Estimated by a model fitted to DFT

At the surrogate HSE06 level, Al on Si's site next to interstitial Fe in 4H-SiC shows a neutral-state association energy of 2.74 eV. At the surrogate HSE06 level, interstitial manganese beside an extra, interstitial lithium atom in diamond cubic Si (Fd-3m) shows an equilibrium binding energy at the valence band's top of -0.45 eV. According to surrogate HSE06, one Ta atom in place of a host Hf atom next to Be substituting for Hf in monoclinic HfO2 has a charge-conserving binding energy for Be_Hf(-2) + Ta_Hf(-1) → Be_Hf–Ta_Hf(-3) of -0.13 eV.